Estimated by a model fitted to DFT

Crystal & Space group & Case & Method & Binding energy (positive if they attract) (Ag_Hf(-2) + Co_i(+2) → Ag_Hf–Co_i(0)) [eV] \\
\hline
monoclinic HfO2 & P21/c & Ag on Hf's site next to interstitial Co & ML-predicted HSE06 & 2.49 \\